Zn-doped hcp-Co at 550 K; ML-r2SCAN meta-GGA; free energy of grain boundary segregation -0.1 eV
Co2WRe (Fm-3m), (111) surface; ML-r2SCAN meta-GGA; E_surf 2.9 J/m^2
SrCd₂BeO₄ (strontium cadmium beryllium oxide) (I4̄2m), (102) surface plane; ML-r2SCAN meta-GGA; ionization potential 4.9 eV
(101)-oriented Hf₃MgFe₃Cu₄Pd surface (P1); ML-r2SCAN meta-GGA; vacuum work function 3.9 eV
R-3m LaCuO2(01-12) on R-3c Al2O3(0001); ML-r2SCAN+rVV10 with HSE06 band edges; valence band lineup (film measured from the substrate) 1.8 eV
Al2V4P4C3N2 (P63/mmc); ML-r2SCAN meta-GGA; ρ(300 K) 45 μΩ·cm
Pt2InGeSe8 (P3m1); ML-r2SCAN meta-GGA; bulk modulus B 36 GPa
Fe₂₂Nb₇₈ glass; ML-r2SCAN meta-GGA (remark: a learned potential made the glass); formation energy per atom (E_form) 0.2 eV/atom
Y4FeNiO8 (C2/m); ML-r2SCAN+U and HSE06; electronic part of the relative permittivity (εel) 4.1
Ba4Sr3Nb10O25 (Pmma), Nb and Sr on each other's sites, charge: 0; ML-r2SCAN meta-GGA; formation energy of a close antisite pair 5.1 eV
YScAl3CoAu4 (P3m1); ML-r2SCAN meta-GGA; shear modulus 49 GPa
Sr6SiGeO2 (Pmc21), (010) surface; ML-r2SCAN meta-GGA; H adsorption energy (r2SCAN) -0.7 eV
AlSiOxNy glass (Al:Si = 51:49, O:N = 93:7); ML-r2SCAN meta-GGA (remark: a learned potential made the glass); predicted band gap including tail states 3.9 eV
IrSe₂F (P3m1); ML-r2SCAN meta-GGA; electronic part of the relative permittivity (εel) 9
NiV₂O₅ (nickel vanadium oxide) (Cmcm); ML-r2SCAN+U and HSE06; static dielectric constant κ 12
intermetallic Mg₄ScNi₅ (P4/mmm); ML-r2SCAN meta-GGA; predicted bandgap energy 0.0 eV
a-Si₀.₇Pr₀.₃O₁.₈₅ in contact with GaSb; ML-r2SCAN with hybrid band edges (remark: a learned potential made the glass; this method failed a lab check; 4f levels left out); electron tunneling barrier 3.2 eV
LaCo₂AlO₅ (lanthanum cobalt aluminum oxide) (C2/c); ML-r2SCAN+U and HSE06; electronic part of the relative permittivity (εel) 3.9
Hf₆Sn₂C (hafnium tin carbide) (Fm3̄m); ML-r2SCAN meta-GGA; free-carrier plasma frequency 2.5 eV
BaZn₂As₂ (barium zinc arsenide) (P3̄m1), for T = 300 K; ML-r2SCAN+rVV10; lattice thermal conductivity without isotope scattering 5 W m-1 K-1
single-layer α-In₂Se₃ (octahedral In down) in contact with Cu(100); ML-r2SCAN+rVV10; unrelaxed interfacial cleavage energy 1.6 J/m^2
RbKZrF₆ (rubidium potassium zirconium fluoride) (P3̄1c); ML-r2SCAN+U; formation enthalpy -3.6 eV/atom
Pb₂FeNbO₆ (lead iron niobium oxide) (I4mm); ML-r2SCAN+U; bulk modulus B 100 GPa
intermetallic Pa₅Zn (P4₂/mnm); ML-r2SCAN meta-GGA; free-carrier plasma frequency 4.0 eV